However they are worded, all statements below give machine-learned estimates of the named method's results, not calculations or measurements. Some random noise has been added.

Checked the ML-estimated hybrid DFT (HSE06) binding energy (neutral pair from neutral constituents, positive means attraction) for a complex of C at a substitutional site and Cl in an interstitial position in diamond cubic Si and got about 0.4 eV.
When the interface between Sn(100) and VC(110) containing 1.0e15 Mg atoms per square centimetre (remark: this method has passed no lab check, and failed one on pairs that react) is treated with ML-estimated r²SCAN+rVV10, the film-substrate work of separation (including relaxation, with the impurity remaining on the surface where it is more stable) is about 1.73 J/m2.
System: As on Ge's site next to P on Ge's site in zinc-blende SiGe (F-43m, an ordered alloy); functional: ML-estimated hybrid DFT (HSE06); binding energy (positive if they attract) (between neutral defects): 0.7 eV.
For CuAu(101) on YOF(0001) with O at a dose of 3.2e14 cm^-2 where the two meet (remark: not checked against measurements), we find the ML-estimated DFT (r2SCAN) work of separation to be 0.2 J/m2.
For the complex binding energy (neutral defects, positive = bound) of B on Si's site next to interstitial Sc in diamond cubic Si (Fd-3m), ML-estimated hybrid DFT (HSE06) yields 1.4 eV.
The ML-estimated hybrid DFT (HSE06) data give the pair binding energy (neutral defects, > 0 is attractive) for the Cu-H pair (Cu_i–H_i) in rutile TiO2 (#136) as 0.5 eV.
